Note: every value here is a machine-learned estimate of the named method's result; none was calculated or measured. Some random noise has been added.

Applied to the Rh(001)/In2O3(110) (bixbyite structure) junction incorporating O at 0.42 monolayer coverage (remark: not checked against measurements), ML-r²SCAN gives the film-substrate work of separation (including relaxation, with the impurity remaining on the surface where it is more stable) as 0.8 J/m2.
The entry for W on Si(001) with substitutional N on the Si site at the interface (remark: an idealized interface) records the ML-r²SCAN segregation energy per atom (most stable interface position minus a position inside the semiconductor) as about -1.79 eV.
For a system consisting of a substitutional chromium atom complexed with an interstitial boron atom in diamond-cubic Ge (Fd-3m, #227), the ML-HSE binding energy Eb for neutral defects (positive if bound) is 2.4 eV.
The entry for a complex of a Mn-on-Si substitution and a B-on-Ge substitution in zinc blende Si₀.₅Ge₀.₅ (F4̄3m, #216, an ordered alloy) records the ML-HSE binding energy E_b for neutral defects (> 0 is attractive) as 0.55 eV.
ML-r²SCAN puts the segregation energy for one N atom in an interstitial position at the interface that Ge(111) forms with ScGe (remark: an idealized interface) at -3.4 eV.
